Machine-learning estimates, not calculations

We ran ML-estimated r2SCAN+rVV10 on P-1 HfZrO4(001) [baddeleyite (001)] on Pnma YAlO3(100) and found that its work of separation is 2.26 J/m². We ran ML-estimated r2SCAN+rVV10 on Pnma NiGe(001) on P63/mmc Mg(10-10) and found that its work of separation is 1.91 J/m².